Estimates, from a fitted model

For each compound: ML-estimated melting point [K]; ML-estimated Debye characteristic temperature [K]; ML-estimated heat conductivity [W/(m K)]; ML-estimated formation energy [eV/atom]
Mn1 P1 Ti2 1900 520 8.9 -0.88
Eu1 H5 (P6/mmm, #191) 610 310 4.11 -0.36
B1 Hg1 820 180 25.0 0.26
I5 Sb1 420 99 0.486 -0.17
Br9 Ge1 I4 Nd3 780 130 0.432 -1.64
B2 C1 2500 1400 107 -0.13
NbTe 1900 270 14.7 -0.40
Hf1 Se6 V2 1400 200 2.20 -0.96
Na2 O3 Ti1 1300 470 2.85 -2.68
Li2.7As0.81Se0.19 1300 450 2.60 -0.88
EuSi (europium monosilicide) 1600 280 4.69 -0.72
Ba3SrTl2Ni2F18 1100 280 0.96 -3.03
Fe2 Ga7 980 400 4.47 -0.20
BeGa2O4 1900 670 13.2 -2.52
Os1 Sc1 2400 310 75 -0.46
Pd1 Si2 1200 350 29.5 -0.33